Output of a DFT surrogate for materials that may not exist (not calculations).

With ML-DFT (r2SCAN), we obtain for Cu2CdGeTe3S (Cm, monoclinic) an average LTC at 300 K excluding isotope scattering, from r2SCAN Boltzmann transport calculations of 3.9 W m⁻¹ K⁻¹.
Calculations on amorphous Al0.62Si0.26Mg0.08Sr0.04O1.57 with ML-r2SCAN+rVV10 (remark: a learned potential made the glass) yield a density ρ of 2.96 g cm⁻³.
Calculations on AgTeO3F (Pbca, orthorhombic) with ML-HSE06+D3 yield an estimated bandgap energy of 1.86 eV.
With ML-DFT (r2SCAN), we obtain for Cs3InP2 (Ibam, orthorhombic) a shear modulus of 6.9 GPa.
Calculations on a (100)-oriented surface of Ni2HgSiTe2S2 (C2, monoclinic) (from the bulk band edges) with ML-r2SCAN+rVV10 yield an ionization potential (IP) of 4.90 eV.
With ML-DFT (r2SCAN), we obtain for the (100) surface of ZrBi2 (Pnnm) a WF of 4.26 eV.
With ML-DFT (r2SCAN), we obtain for YTaC2 (Pnma, orthorhombic) a Drude plasma frequency of 2.64 eV.
With ML-DFT (r2SCAN), we obtain for YTa2Fe3 (P4/mmm, tetragonal) a Drude plasma frequency of 3.24 eV.
With ML-DFT (r2SCAN), we obtain for the (010) surface of SrAg2SiS4 (I222) an ionization potential (IP) of 5.38 eV.
Calculations on LiNiF6 (R-3) with ML-DFT (r2SCAN) yield an effective mass of a hole (m*h) of 7.8 m₀.
With ML-r2SCAN+rVV10 with HSE06 band edges, we obtain for Nb(110) on SnO(001) (litharge structure) an electron injection barrier of -0.16 eV.
Calculations on amorphous Te55Sb29Pb16 oxide with ML-r2SCAN+rVV10 (remark: a learned potential made the glass) yield a density ρ of 6.07 g cm⁻³.
With ML-r2SCAN+rVV10, we obtain for monolayer SnS on Mo(111) an unrelaxed separation energy per unit area of 3.86 J/m².
With ML-r2SCAN+U, we obtain for CsNiPdF5 (Imma, orthorhombic) (remark: without LO-TO splitting) a highest phonon wavenumber at q = 0 (without LO–TO splitting) of 564 cm-1.
With ML-DFT (r2SCAN), we obtain for Nb7Zn7AgBi7O36 (P2_1/c, monoclinic) an average LTC at 300 K excluding isotope scattering, from r2SCAN Boltzmann transport calculations of 1.61 W m⁻¹ K⁻¹.
Calculations on Ni (001)/PbF2 (110) with ML-r2SCAN+rVV10 with HSE06 band edges yield an electron injection barrier of 2.39 eV.